These calculated values have been blurred a little, so none is exact.

In approximate HSE, the migration barrier (along [0 1 0]) associated with interstitial Li (Li<sub>i</sub>) diffusion in Ga<sub>2</sub>O<sub>3</sub> (C2/m, β-phase, 1+ charge state) is 0.8 eV.
The approximate HSE number for the binding energy (positive if they attract) (between neutral defects) of the F-N pair (F<sub>O</sub>–N<sub>O</sub>) in o-HfO<sub>2</sub> (Pca2<sub>1</sub>) is about 4.05 eV.
Approximate r²SCAN predicts the binding energy (positive if they attract) (P_S(-1) + v_Mo(-2) → P_S–v_Mo(-3)) for P on S's site next to a vacancy of Mo in 2H-MoS2 (P63/mmc) (remark: P_S–v_Mo(-3) may not be converged; P_S–v_Mo can rearrange into a lower defect) to be 0.18 eV.
In approximate HSE, the transition level below conduction band (0/-1) associated with the Mg-Sc pair (Mg<sub>Ti</sub>–Sc<sub>Ti</sub>) in tetragonal SrTiO<sub>3</sub> (remark: sensitive to the host's soft mode; the perfect host can distort, which the reference lacks; Mg_Ti–Sc_Ti(0) has rearranged away from the named sites; the host may rearrange around Mg_Ti–Sc_Ti(0); Mg_Ti–Sc_Ti(-1) has rearranged away from the named sites; the host may rearrange around Mg_Ti–Sc_Ti(-1)) is about 3.20 eV.
